A fitted model's guesses for known or invented materials:

When Tb vacancy in LuTb3O6 (space group C2) is calculated with ML-r2SCAN with HSE06 band edges (remark: further charges may be stable; 4f levels left out), the (+/0) charge transition level above the VBM is 0.98 eV.
When V₂TlRb₃O₈ (space group P3̄m1) is calculated with ML-r2SCAN meta-GGA, the compression modulus is 45.8 GPa.
We ran ML-r2SCAN+rVV10 on amorphous P66Sn34 oxide (remark: a learned potential made the glass) and found that its tensile modulus is 63 GPa.
We ran ML-r2SCAN meta-GGA on CuSrSi (space group P2₁3) and found that its bare plasma frequency ωpl is 2.31 eV.
We ran ML-r2SCAN+rVV10 with HSE06 band edges on a P6₃/mmc Re(0001)/F4̄3m AlAs(110) stack (remark: this method failed a lab check) and found that its n-type Schottky barrier height is 0.58 eV.
When NpCl₃ (space group P2₁/m) is calculated with ML-HSE06 hybrid DFT, the predicted VBM–CBM gap is 3.55 eV.
We ran ML-r2SCAN on a learned potential's paths on Tiᵢ diffusion in Al₃Ti₅Nb (space group P6₃/mcm) (path: the easiest) and found that its migration energy barrier is 0.26 eV.
When R-3m RbDyS2(10-11) on I-42d CuGaS2(101) is calculated with ML-r2SCAN+rVV10 (remark: this method failed a lab check), the W_sep is 0.64 J m-2.
When Hf₀.₉₂Si₀.₀₈O₁.₁₁N₀.₆ glass is calculated with ML-r2SCAN meta-GGA (remark: a learned potential made the glass), the zero-frequency dielectric constant is 21.9.
When Ti₄Ge₇PbO₂₄ (space group C2) is calculated with ML-G0W0 with spin-orbit coupling, the predicted VBM–CBM gap is 4.49 eV.
When the In₀.₁₂₅Ga₀.₈₇₅As₀.₂₅Sb₀.₇₅/In₀.₈₁₂₅Al₀.₁₈₇₅As₀.₈₁₂₅Sb₀.₁₈₇₅ interface, strained to GaSb (001) is calculated with ML-HSE06+SOC (remark: this method failed a lab check), the VBM of the first layer relative to the second layer is 0.43 eV.
When a native N interstitial (Nᵢ) in BN (space group P6₃/mmc) is calculated with ML-DD-RSH-CAM (remark: further charges may be stable), the (+/0) charge transition level above the VBM is 1.17 eV.
We ran ML-r2SCAN+U and HSE06 on PuAcK₂O₆ (space group P2₁/c) and found that its high-frequency relative permittivity is 3.88.
We ran ML-r2SCAN+rVV10 on In₇Al₄KS₁₇ (space group P2₁3) and found that its compression modulus is 54 GPa.
We ran ML-r2SCAN meta-GGA on NaIO₃ (space group P6₃) (remark: without LO-TO splitting) and found that its highest optical phonon frequency at Γ is 801 cm⁻¹.
We ran ML-r2SCAN+rVV10 on Fd3̄m ZnAl₂O₄(100) on top of Ibam Ba₂ZnSb₂(011) (remark: this method failed a lab check) and found that its W_sep is 1.68 J m-2.
We ran ML-TASK on H₇C₁₆I₂N₁₁ (space group P1̄) and found that its predicted VBM–CBM gap is 2.75 eV.
We ran ML-r2SCAN meta-GGA on NiPd₈Y₃ (space group R3m) and found that its predicted VBM–CBM gap is 0.00 eV.
We ran ML-r2SCAN+rVV10 on C4H3Cl2NS (space group P21/c) and found that its electron band mass is 4.1 m_e.
We ran ML-r2SCAN meta-GGA on the (100) surface of PtGe2 (space group Pnnm) and found that its DFT-r2SCAN adsorption energy of atomic nitrogen is 0.86 eV.
We ran ML-r2SCAN meta-GGA on the (131) surface plane of InZr₄Sc (space group Cmmm) and found that its DFT-r2SCAN adsorption energy of atomic carbon is 0.10 eV.
We ran ML-r2SCAN and r2SCAN+rVV10 on Sr9Zn2HgS12 (space group Cm) and found that its high-frequency relative permittivity is 4.89.
We ran ML-r2SCAN meta-GGA on Y in Ag at 900 K and found that its Gibbs free energy of grain boundary segregation is -0.36 eV.
We ran ML-GGA-PBEsol on ZrSc₄N₅ (space group Immm) and found that its formation energy from the elements is -2.11 eV per atom.